{"compound": "Ba4Ga2HfTeO12", "space_group": "C2/m", "system": "neutral Ga vacancy, Ga-rich", "method": "ML-r2SCAN", "ΔE_f [eV]": 8.27}
{"compound": "NbAg3Pd3O8", "space_group": "#166", "method": "ML-r²SCAN+rVV10", "G [GPa]": 22.2}
{"compound": "Ag3VO4", "space_group": "P-43m", "system": "at 300 K", "method": "ML-r²SCAN+rVV10", "k_L (no isotope scattering) [W m-1 K-1]": 0.83}
{"compound": "Cr3VS8", "space_group": "#166", "method": "ML-r2SCAN", "incompressibility [GPa]": 40.9}
{"compound": "La2ZnSe4", "space_group": "Pnma", "method": "ML-r2SCAN", "ion-clamped dielectric constant (r²SCAN)": 6.11}
{"compound": "amorphous Zr0.8Bi0.14Y0.06O1.9", "method": "ML-r²SCAN+rVV10", "remark": "a learned potential made the glass", "energy of formation ΔE_f [eV/atom]": -3.41}
{"compound": "Rb2PdWS4", "space_group": "#70", "method": "ML-r²SCAN+rVV10", "effective mass (holes) [mₑ]": 1.54}
{"compound": "CuFe2", "space_group": "#216", "method": "ML-PBEsol", "G [GPa]": 75}